# Output of a DFT surrogate for known or invented materials (not first-principles results)

Calculations on nitrogen replacing oxygen in laurionite-type lead bromide hydroxide with ML-r2SCAN with HSE06 band edges (remark: further charges may be stable) yield an acceptor ionization energy (-/0) of 1.2 eV.
With ML-r2SCAN, we obtain for aluminum silicon scandium oxide glass (Al0.6Si0.33Sc0.07O1.665) (remark: a learned potential made the glass) an energy of formation of -3.1 eV/atom.
With ML-r2SCAN, we obtain for a neutral palladium vacancy in La2Rh4PdSn3 [P63/mmc, no. 194] (Pd-rich) a formation energy of 1.0 eV.
With ML-r2SCAN and HSE06, we obtain for K2Co3S4 [Ibam] an ion-clamped dielectric constant of 4.9.
Calculations on the interface of β-In0.5Ga1.5O3 with β-Al0.25Ga1.75O3, strained to β-Al0.25Ga1.75O3 (−201) with an ML model of a dielectric-dependent hybrid + spin-orbit coupling (remark: this method failed a lab check) yield a CBM of β-Al0.25Ga1.75O3 relative to β-In0.5Ga1.5O3 of 0.4 eV.
With ML-r2SCAN+rVV10 with HSE06 band edges, we obtain for the CdSe(110) [F-43m]/Lu2Sn2O7(110) [Fd-3m] heterojunction a VBM of CdSe relative to Lu2Sn2O7 of 1.7 eV.
With ML-r2SCAN+rVV10 with HSE06 band edges, we obtain for Hf(0001) on MgTiO3(0001) (ilmenite structure) an n-type barrier height of 0.5 eV.
With ML-HSE06, we obtain for LuAsP4 [P21/m] an ion-clamped dielectric constant of 11.
With ML-r2SCAN, we obtain for a solid solution of palladium in aluminum at a temperature of 750 K a Gibbs energy of GB segregation of -0.4 eV.
Calculations on Sc4AgAu3 [R-3m] with ML-r2SCAN yield a bulk modulus of 108 GPa.
Calculations on C2H8N6O2 [Pna21] (at 300 K) with ML-r2SCAN yield an isotopically pure lattice thermal conductivity of 2.6 W m-1 K-1.
Calculations on Ca3SnO [P63/mmc, no. 194] (at 300 K) with ML-r2SCAN+rVV10 yield an isotopically pure lattice thermal conductivity of 4 W m-1 K-1.
Calculations on the Ca3PN(110) [Pm-3m]/NiF2(110) [P42/mnm] heterojunction with ML-r2SCAN+rVV10 with HSE06 band edges yield a VBM of Ca3PN relative to NiF2 of 4.1 eV.
Calculations on iron replacing sodium in RbNa2BO3 [Pmmn, no. 59] (in the growth that favours it most) with ML-r2SCAN with HSE06 band edges (remark: further charges may be stable) yield a formation energy ΔEf with the Fermi level at the center of the bandgap of 1.1 eV.
Calculations on ScPt3 on AlSb(001) with ML-r2SCAN with HSE06 band edges (remark: this method failed a lab check) yield an n-type barrier height of 1.0 eV.
With ML-r2SCAN, we obtain for the a-Al2O3/crystalline Mo3HfC4 interface (remark: a learned potential made the glass) a W_sep (unrelaxed) of 1.2 J/m2.